Values estimated by a neural network for real and hypothetical materials

With ML-r2SCAN+U, we obtain for tetragonal ScSr2O4 (I4/mmm, #139) an imaginary part of the interband dielectric function at 0.5 eV of 9.2.
With ML-r2SCAN with HSE06 band edges, we obtain for a Ga-on-Hg antisite in rhombohedral Ga4HgAs4S (R3m, #160) (in the growth environment that most promotes this defect) (remark: further charges may be stable) a formation energy at the VBM for charge state 0 of 0.70 eV.
Calculations on tetragonal Ca2KCs2Cl7 (I4/mmm, #139) with ML-r2SCAN+rVV10 yield a me* in the ab plane of 0.43 m₀.
Calculations on rhombohedral CaGeB2O6 (R-3, #148) (at a temperature of 300 K) with ML-r2SCAN meta-GGA yield a heat-capacity-weighted mean anharmonic linewidth relative to frequency (%) of 1.12.